# Learned estimates of DFT results for materials that may not exist

Pd in Ta at 700 K was studied in ML-r²SCAN, where its free energy of segregation to grain boundaries equals -0.52 eV.

tantalum in ruthenium at 700 K was studied in ML-r²SCAN, where its free energy of segregation to grain boundaries equals -0.25 eV.

Within ML-r²SCAN, boron in aluminum at 550 K is found to have a free energy of segregation to grain boundaries of -0.82 eV.

titanium in ruthenium at 400 K was studied in ML-r²SCAN, where its free energy of segregation to grain boundaries equals -0.28 eV.

Within ML-r²SCAN, hydrogen in copper at 750 K is found to have a free energy of segregation to grain boundaries of -0.20 eV.

lanthanum in aluminum at 550 K was studied in ML-r²SCAN, where its free energy of segregation to grain boundaries equals -1.81 eV.

Within ML-r²SCAN, Nb in Pt at 550 K is found to have a free energy of segregation to grain boundaries of -0.07 eV.

Within ML-r²SCAN, bromine in titanium at 400 K is found to have a free energy of segregation to grain boundaries of -0.58 eV.

As in hcp Co at 600 K was studied in ML-r²SCAN, where its free energy of segregation to grain boundaries equals -0.50 eV.

bismuth in copper at 400 K was studied in ML-r²SCAN, where its free energy of segregation to grain boundaries equals -1.05 eV.

Within ML-r²SCAN, strontium in cobalt at 900 K is found to have a free energy of segregation to grain boundaries of -1.97 eV.

Within ML-r²SCAN, Si in Pd at 600 K is found to have a free energy of segregation to grain boundaries of -0.94 eV.

mercury in aluminum at 700 K was studied in ML-r²SCAN, where its free energy of segregation to grain boundaries equals -0.42 eV.

lithium in tantalum at 450 K was studied in ML-r²SCAN, where its free energy of segregation to grain boundaries equals -0.88 eV.

Within ML-r²SCAN, hydrogen in aluminum at 850 K is found to have a free energy of segregation to grain boundaries of -0.18 eV.

hydrogen in tungsten at 600 K was studied in ML-r²SCAN, where its free energy of segregation to grain boundaries equals -1.42 eV.